## hexagonal Nb$_2$Si$_2$N (P6$_3$/mmc), neutral silicon vacancy (VSi), silicon chemical potential at its upper limit
ML-r²SCAN results
formation energy: 0.31 eV

## rhombohedral Co$_9$Be$_{27}$Hf$_8$La$_4$ (R$\bar{3}$m)
ML-r²SCAN results
estimated band gap: 0.00 eV